Estimated by a model fitted to DFT

crystal & case & theory & remark & (0/−) charge transition level above the VBM [eV] \\
\hline
4H-CSi & (Cl$_{\mathrm{C}}$–Sb$_{\mathrm{C}}$) defect complex & surrogate HSE & shallow levels aren't counted & 3.13 \\